amorphous Zr75La16Si9 oxide; ML-DFT-r2SCAN (remark: a learned potential made the glass); low-frequency dielectric constant: 22.2
indium(III) phosphate (InPO4) [Cmcm], Sn atom occupying an In lattice site (Sn_In); ML-r2SCAN with HSE06 band edges (remark: further charges may be stable); charge-state transition level (−1/0) referenced to the VBM: 3.86 eV
Bi2MnO4 [P2_1/c]; ML-r2SCANh; static dielectric constant ε_0: 20.2
Fd-3m ZnAl2S4(111) on P-31m BaSb2O6(10-11); ML-r2SCAN+rVV10 with HSE06 band edges; valence band offset of ZnAl2S4 with respect to BaSb2O6: 2.60 eV
Ni2Se3 [Pmmn], (001) face; ML-DFT-r2SCAN; DFT-r2SCAN CH3 adsorption energy: 1.08 eV
SrSnO3/NaTaO3 heterostructure, pseudomorphic on Ba0.5Sr0.5TiO3(001); an ML model of a dielectric-dependent hybrid with spin–orbit coupling (remark: this method failed a lab check); conduction band offset of NaTaO3 with respect to SrSnO3: 0.06 eV
As3PSn2Zn2 [C2], Al atom occupying a Zn lattice site (Al_Zn); ML-DFT-HSE06 (remark: further charges may be stable); charge-state transition level (0/+1) referenced to the VBM: 0.96 eV
glassy Ga57Sb23Te20; ML-r2SCAN+rVV10 (remark: a learned potential made the glass); mass density: 5.62 g/cc
Cr(110) on LaOBr(001) (matlockite structure); ML-r2SCAN+rVV10 with HSE06 band edges; n-type Schottky barrier: 1.22 eV
Cs3NiO3 [Pbca]; ML-r2SCAN+U and HSE06; static dielectric constant ε_0: 9.6
Pd2S4Si [P4/nmm], interstitial Si (Si_i) diffusion, ion charge: 1, path: the easiest; ML-r2SCAN on a learned potential's paths; migration barrier: 1.11 eV
NiO6Sc2Ti [R3]; ML-DFT-r2SCAN (remark: without LO-TO splitting); top zone-centre optical mode: 689 cm-1
Bi2GeSe5 [C2/c], Ge-site vacancy (V_Ge); ML-DFT-HSE06 (remark: further charges may be stable); charge-state transition level (−1/0) referenced to the VBM: 0.91 eV
glassy Al0.76Sc0.15Nb0.09O1.59; ML-r2SCAN with HSE06's shift (remark: a learned potential made the glass; this method failed a lab check); predicted optical band gap (Tauc): 4.66 eV
glassy GeYTiOxNy (Ge:Y:Ti = 77:18:5, O:N = 70:30); ML-DFT-HSE06 (remark: a learned potential made the glass); predicted bandgap with tail states: 3.61 eV
Mg3Sc5 [Cmmm]; ML-DFT-r2SCAN; predicted band-gap energy: 0.00 eV